{"formula": "TiAlSn", "sg": "I4/mmm", "xc": "ML-DFT-r2SCAN", "volumetric mass density [g/cc]": 5.6}
{"formula": "BaAgAuF₆", "sg": "C2", "xc": "ML-r2SCAN shifted to the HSE06 gap", "refractive index n (λ = 589 nm)": 1.8}
{"formula": "Be₂Zn₃Fe₅F₂₅", "sg": "P2₁/c", "case": "calculated at 300 K", "xc": "ML-r2SCAN+U", "specific-heat-weighted anharmonic phonon linewidth in percent of frequency": 4.7}
{"formula": "rubidium tetrachlorozincate", "sg": "Pnma", "xc": "ML-r2SCAN+rVV10", "ΘD [K]": 169}
{"formula": "FePtGe4", "sg": "P4/nbm", "xc": "ML-DFT-r2SCAN", "largest local moment [μ_B]": 2.2}
{"formula": "GaScO₃", "sg": "Pnma", "xc": "ML-DFT-r2SCAN", "E_bind of the hole polaron [meV]": 304}
{"formula": "Mg₂RhAu₅", "sg": "Pbam", "xc": "ML-DFT-r2SCAN", "cohesive energy of the solid [eV per atom]": 3.6}
{"formula": "LaZn₂", "sg": "P6̄2m", "xc": "ML-DFT-r2SCAN", "ħω_p,min [eV]": 2.7}
{"formula": "BaPt₄Si₆", "sg": "I4̄2m", "xc": "ML-DFT-r2SCAN", "free-carrier plasma energy without interband screening [eV]": 3.1}
{"formula": "HfRh₆Ge₆", "sg": "P6/mmm", "xc": "ML-DFT-r2SCAN", "450 nm reflectance [%]": 48}
{"formula": "K₂CaSiTe₄", "sg": "I4̄2m", "xc": "ML-DFT-HSE06", "predicted minimum direct band gap [eV]": 2.0}
{"formula": "Co₃NiAl₈", "sg": "Pm3̄m", "case": "neutral V_Al, Al-rich chemical potentials", "xc": "ML-DFT-r2SCAN", "Δμ_tot [μ_B]": 0.0}
{"formula": "Ba₃SnSb₂O₆", "sg": "P3̄m1", "case": "calculated at 300 K", "xc": "ML-r2SCAN+U", "v_median of heat-carrying phonons [km/s]": 2.2}
{"formula": "Ba4Al5GaAgPd2", "sg": "P-3", "xc": "ML-DFT-r2SCAN", "imaginary part of the dielectric constant due to interband transitions at 1.5 eV": 19}
{"formula": "Y₄Si₃Se", "sg": "P6̄2m", "xc": "ML-r2SCAN+rVV10", "650 nm reflectance [%]": 43}